ML estimates for real and hypothetical materials (not simulated directly)

Compound  Space group  Method  Predicted band gap [eV]
LuNiRu  Imma  ML-HSE06  0.00
Ce2TiI2NF3  Cmmm  ML-HSE06  1.94
Bi4Te5S  Cmc21  ML-HSE06  0.85
ZnSr2P2  P-3m1  ML-GW (G0W0@r2SCAN)  1.69
LiVF4  P21/c  ML-HSE06  3.50
K2(SH)I  C2/c  ML-evGW0  6.54
LiAlSiO4  I-4  ML-DD-r2SCANH  9.99
Ta8Ti3Ir2Pd9  P63/mmc  ML-HSE06  0.00